Machine-learning estimates, not calculations

crystal	functional	remark	work of separation [J/m²]
Pnma BaBr2(001) on Pn-3m SiC2N4(111)	ML-r²SCAN+rVV10	-	0.74
cubic Ge(110) covered by hexagonal Zr(101̄1)	ML-r²SCAN+rVV10	this method failed a lab check: work of separation	3.16
monoclinic NbAs₂(001) covered by cubic ScPd₃(111)	ML-r²SCAN+rVV10	-	3.09
rhombohedral GeTe(112̄0) covered by tetragonal Y₂BiO₂(103)	ML-r²SCAN+rVV10	this method failed a lab check: work of separation	0.8